{"compound": "Hf2SbPRh2", "space_group": "No. 216", "system": "vacancy on the Sb sublattice (V_Sb)", "method": "ML-DD-RSH-CAM", "remark": "further charges may be stable", "acceptor level (0/1-) above E_v [eV]": 0.69}
{"compound": "MgAu5Zn4", "space_group": "No. 123", "system": "neutral vacancy on the Au sublattice (V_Au), Au-rich", "method": "ML-DFT (r2SCAN)", "energy of formation [eV]": 0.45}